Values estimated by a neural network for real and hypothetical materials (not calculations)

crystal; space group; functional; electronic permittivity
Cd3Zn14Ca7O24; P-1; ML-HSE06; 3.7